Machine-learning estimates (not simulated directly):

ML-HSE run on La2O11Ti4 (space group P21) finished: predicted VBM–CBM gap = 4.2 eV
ML-r²SCAN run on N2SrU (space group R-3m) finished: plasma frequency ωp = 2.0 eV
ML-r²SCAN run on amorphous Si60Ti40 (remark: a learned potential made the glass) finished: energy of formation from the elements = -0.3 eV per atom
ML-r²SCAN run on CuSScSrTe2(010) surface (space group Cmcm), from the bulk band edges finished: ionization energy = 2.9 eV